Neural-network predictions for real and hypothetical materials (not first-principles results):

We ran ML-r2SCAN+rVV10 on Re(0001)/SrO(110) (rock salt structure) (remark: this method failed a lab check) and found that its work of separation is 1.50 J/m². When Fe(110) on TiSi-ended Ti5Si3(10−11) (Mn5Si3 structure) is calculated with ML-r2SCAN+rVV10 (remark: this method failed a lab check), the work of separation is 3.86 J/m². When Pb(001) on Al2SiO5(001) (andalusite structure) is calculated with ML-r2SCAN+rVV10 (remark: this method failed a lab check), the work of separation is 0.46 J/m². We ran ML-r2SCAN+rVV10 on Co(0001) on TiSi(210) (FeB structure) (remark: this method failed a lab check) and found that its work of separation is 3.69 J/m². We ran ML-r2SCAN+rVV10 on Re(0001)/BiOCl(001) (matlockite structure) (remark: this method failed a lab check) and found that its work of separation is 0.56 J/m². We ran ML-r2SCAN+rVV10 on Zn(0001) on Sn-ended Zr2SnC(0001) (211 MAX structure) (remark: this method failed a lab check) and found that its work of separation is 1.46 J/m². When RuAl(110)/GaN(11−20) (wurtzite structure) is calculated with ML-r2SCAN+rVV10 (remark: this method failed a lab check), the work of separation is 2.30 J/m². When La(001)/MgF2(110) (rutile structure) is calculated with ML-r2SCAN+rVV10 (remark: this method failed a lab check), the work of separation is 0.83 J/m².